Estimated by a model fitted to DFT

Formula & Method & Remark & Interfacial work of separation [J m-2] \\
\hline
P-3m1 AgScSe2(10-10) on I41/a CaZnF4(112) & ML-estimated r2SCAN+rVV10 & - & 1.16 \\
Sr(001) coating on aluminium diboride-structured MgB$_2$(10−11) & ML-estimated r2SCAN+rVV10 & this method has passed no lab check, and failed one on pairs that react & 1.55 \\
Pb(111) on NbSi2(0001) (C40 structure) & ML-estimated r2SCAN+rVV10 & this method has passed no lab check, and failed one on pairs that react & 1.6 \\
P63/mmc Ti3Al(10-10) on Pnma YScO3(110) & ML-estimated r2SCAN+rVV10 & this method failed a lab check: work of separation & 2.53 \\